1. BiGaO$_3$/KNbO$_3$ heterostructure (substrate: SrTiO$_3$(001)): an ML model of a dielectric-dependent hybrid+SOC (remark: this method failed a lab check) conduction band offset E$_c$(KNbO$_3$) − E$_c$(BiGaO$_3$) -1.00 eV